Estimated by a model fitted to DFT

- Ccce AuSn<sub>4</sub> (001)/Fm-3m Yb (111): ML-estimated r2SCAN+rVV10 work of separation 2.14 J/m²